Machine-learning estimates, not calculations

We ran estimated HSE06 on Mg substituting for Hf paired with an interstitial Mn atom at nearest-neighbour distance in polar orthorhombic HfO2 and found that its binding energy of the -4 complex is -0.28 eV.
We ran estimated HSE06 on the nearest-neighbour configuration of an interstitial C atom and the Cl_C substitutional defect in 3C-SiC and found that its fixed-charge binding energy for Cl_C(+1) + C_i(-1) → Cl_C–C_i(0) is 3.89 eV.